Estimated by a model fitted to DFT

crystal & case & method & remark & transition level above valence band (0/-1) [eV] \\
\hline
monoclinic hafnium(IV) oxide & In–Nb complex (In$_{Hf}$–Nb$_{Hf}$) & ML-HSE06 hybrid DFT & shallow levels aren't counted & 4.02 \\